1. VFePd$_2$Se$_3$ [#146]: ML-r²SCAN+rVV10 magnitude of the spin polarisation of the Fermi-level density of states 0.7 %
2. Fe$_5$C$_2$Sb [#140]: ML-r2SCAN magnitude of the spin polarisation of the Fermi-level density of states 2.7 %
3. Cr$_4$Fe$_4$Co$_4$Ir [#88]: ML-r2SCAN magnitude of the spin polarisation of the Fermi-level density of states 26.9 %
4. Ta$_2$Fe$_{18}$SiB$_6$Rh$_8$ [#99]: ML-r2SCAN magnitude of the spin polarisation of the Fermi-level density of states 36.7 %
5. PtCe$_2$Ga$_2$ [#139]: ML-r²SCAN+rVV10 magnitude of the spin polarisation of the Fermi-level density of states 5.0 %
6. ScFe$_3$Ge [#6]: ML-r2SCAN magnitude of the spin polarisation of the Fermi-level density of states 11.5 %
7. La$_3$Co$_8$Sn [#156]: ML-r2SCAN magnitude of the spin polarisation of the Fermi-level density of states 44.6 %
8. CoPtGa$_2$Te$_6$ [#146]: ML-r²SCAN+rVV10 magnitude of the spin polarisation of the Fermi-level density of states 23.4 %